LuB$_3$O$_6$ (Ibam, orthorhombic) was studied in ML-HSE06, where its high-frequency dielectric constant ε$_∞$ equals 2.96. Within ML-r2SCAN+rVV10 with HSE06 band edges, R-3m SrSn2As2(0001) on F-43m BAs(110) (remark: this method failed a lab check) is found to have an n-type Schottky barrier height of 1.13 eV. the In$_{0.125}$Al$_{0.6875}$Ga$_{0.1875}$N/Ga$_{0.6875}$Al$_{0.3125}$N heterojunction, pseudomorphic on AlN(0001) was studied in ML-HSE06 with spin–orbit coupling (remark: this method failed a lab check), where its ΔE$_c$ (Al$_{0.3125}$Ga$_{0.6875}$N relative to In$_{0.125}$Al$_{0.6875}$Ga$_{0.1875}$N) equals 0.04 eV. Within ML-r2SCAN+rVV10, RuAl(110) on PbWO4(101) (scheelite structure) (remark: this method failed a lab check) is found to have a W$_{sep}$ of 0.78 J/m^2. K$_2$PtS$_2$(011) covered by GeAsSe(001) was studied in ML-r2SCAN+rVV10 with HSE06 band edges, where its ΔE$_v$ (GeAsSe relative to K$_2$PtS$_2$) equals -1.32 eV. Within ML-r2SCAN with HSE06 band edges, the $\mathrm{Mg_{Zr}}$ defect in magnesium zirconium nitride MgZrN$_2$ (P3m1, trigonal) (remark: further charges may be stable) is found to have a (+/0) defect level above the top of the valence band of 0.37 eV. Within ML-HSE06, a substitutional vanadium impurity at the hafnium site in hafnium oxysulfide (P2$_1$3, cubic) (remark: further charges may be stable) is found to have a (+/0) defect level above the top of the valence band of 0.53 eV. Within ML-r2SCAN+rVV10, a film of GeAsSe(001) on LaBO$_3$(101) (remark: this method failed a lab check) is found to have a W$_{sep}$ of 0.35 J/m^2. Within ML-r2SCAN, Ba$_2$Sr$_3$CaMg$_2$Si$_4$O$_{16}$ (P3m1, trigonal) is found to have an E$_f$ of -3.26 eV/atom. Within ML-r2SCAN, the (001) surface of Zn5Se4S (P2/m) (from the bulk band edges) is found to have an ionization potential of 5.78 eV. Within ML-r2SCAN+rVV10 with HSE06 band edges, a Ti$_3$Al(0001) contact to MgF$_2$(100), lattice match 3 (remark: this method failed a lab check) is found to have an n-type Schottky barrier height of 2.36 eV. Within ML-r2SCAN, a RuSb/6H-SiC(0001) Schottky junction is found to have an interfacial energy per unit area (γ$_{int}$) of 1.34 J/m^2. Within ML-r2SCAN, mercury(II) molybdate (P2/c, monoclinic) is found to have a shear modulus of 26.0 GPa. Within ML-PBEsol, Ni7Os (Fm-3m) is found to have a B$_0$ of 249 GPa. Cu$_3$Au(111)/1L HfSe$_2$ was studied in ML-r2SCAN+rVV10, where its W$_{ad}$ (unrelaxed) equals 0.75 J/m^2. amorphous cobalt-niobium-silicon (71 at.% Co, 13 at.% Nb and 16 at.% Si) was studied in ML-r2SCAN (remark: a learned potential made the glass), where its formation energy per atom equals -0.07 eV/atom. C$_5$H$_6$Cl$_2$GaN (P$\bar{1}$, triclinic) was studied in ML-HSE06, where its estimated E$_{gap}$ equals 4.93 eV. K$_2$Zn$_{12}$Fe$_6$Ni$_2$O$_{25}$ (Cm, monoclinic) was studied in ML-r2SCAN+U and HSE06, where its static k value equals 12.0. the potassium silver copper fluoride K$_3$Ag$_2$CuF$_9$ (P4/mmm, tetragonal) was studied in ML-HSE06, where its estimated E$_{gap}$ equals 0.00 eV. Within ML-r2SCAN+rVV10 with HSE06 band edges, NiSi$_2$(110)/1L HfSe$_2$ (remark: this method failed a lab check) is found to have an n-type Schottky barrier height of 0.30 eV. Within ML-r2SCAN, CuTe$_9$In$_2$ (P4/mmm, tetragonal) is found to have an E$_f$ of -0.10 eV/atom. the lithium ytterbium yttrium hydride Li$_2$YbYH$_7$ (I4$_1$/a, tetragonal) was studied in ML-r2SCAN, where its effective mass of electrons equals 0.84 m_e. GdYFeLaO$_6$ (P$\bar{1}$, triclinic) was studied in ML-HSE06, where its high-frequency dielectric constant ε$_∞$ equals 4.50. the Ca-Au-Hg compound CaAu$_3$Hg (Pa$\bar{3}$, cubic) was studied in ML-r2SCAN, where its plasma frequency equals 3.96 eV. Within ML-r2SCAN, Cd$_3$AcTbTe$_3$Se$_2$ (R3m, rhombohedral) is found to have a shear modulus of 16.5 GPa. Within ML-r2SCAN+U, the $\mathrm{V_{O}}^{0}$ defect in cesium potassium gold oxide CsK$_2$AuO (P4/mmm, tetragonal) (O-rich chemical potentials) is found to have an E$_f$ of 3.10 eV. Within ML-r2SCAN+rVV10 with HSE06 band edges, Pm-3m LaAlO3(110) on R-3m AgInO2(01-12) is found to have a ΔE$_v$ (LaAlO$_3$ relative to AgInO$_2$) of -1.01 eV. Within ML-r2SCAN, MnScIrO6 (P-31c) is found to have an estimated E$_{gap}$ of 0.00 eV. the yttrium nickel vanadium oxide Y$_2$NiVO$_6$ (P$\bar{1}$, triclinic) was studied in ML-r2SCAN+U, where its hole effective mass m$_h$* equals 9.7 m_e. TlSb(SO4)2 (P-3) was studied in ML-HSE06, where its estimated E$_{gap}$ equals 5.13 eV. double perovskite Ba$_2$TmSbO$_6$ was studied in ML-HSE06, where its high-frequency dielectric constant ε$_∞$ equals 3.82. a Mo$_2$N/4H-SiC(000$\bar{1}$) Schottky junction was studied in ML-r2SCAN with HSE06 band edges (remark: this method failed a lab check), where its n-type Schottky barrier height equals 1.54 eV.